Compound	Method	Valence offset (film less substrate) [eV]
Pnma TcP3(100) on P42/nmc HfO2(001)	ML-r2SCAN+rVV10 with HSE06 band edges	3.82
PbBrF(001) [P4/nmm]/Lu<sub>2</sub>WO<sub>6</sub>(100) [P2/c] stack	ML-r2SCAN+rVV10 with HSE06 band edges	0.85
TlBiTe<sub>2</sub>(0001) [R-3m]/AgCoO<sub>2</sub>(0001) [P6<sub>3</sub>/mmc] stack	ML-r2SCAN+rVV10 with HSE06 band edges	0.70
Fd-3m La2Zr2O7(110) on C2/m Ga2O3(100)	ML-r2SCAN+rVV10 with HSE06 band edges	0.49